Values estimated by a neural network (not simulated directly):

[ML-r²SCAN+rVV10] Li2AgBr2Cl (Cmc21, No. 36): effective mass of holes = 3.9 m₀
[ML-r²SCAN+rVV10] Cs2NaLuI6 (P-1, No. 2): effective mass of holes = 1.60 m₀
[ML-r²SCAN+rVV10] BaSiSe3 (P21/c, No. 14): effective mass of holes = 1.56 m₀
[ML-r2SCAN] Rb2Ag2PuS4 (C2/m, No. 12): effective mass of holes = 1.42 m₀
[ML-r²SCAN+rVV10] ScGaH24C16S8 (Pc, No. 7): effective mass of holes = 6.6 m₀
[ML-r2SCAN] Ga2HfO5 (Cmcm, No. 63): effective mass of holes = 1.88 m₀
[ML-r²SCAN+U+rVV10] Tl2InPtCl6 (R-3, No. 148): effective mass of holes = 1.55 m₀
[ML-r²SCAN+U] Ag2CoSiO4 (Pmn21): effective mass of holes = 3.9 m₀
[ML-r2SCAN] Be13GaGeC6N3 (P1): effective mass of holes = 0.66 m₀
[ML-r2SCAN] CaLa2Te2F4 (I4/mmm, No. 139): effective mass of holes = 0.52 m₀
[ML-r²SCAN+U] Ta2MoO7 (Cm, No. 8): effective mass of holes = 3.4 m₀
[ML-HSE06 with spin-orbit coupling where it matters, averaged at 300 K, over all directions] LiCu2PS4 (I-42m, No. 121): avg. m_h* at the HSE06 level = 1.01 m₀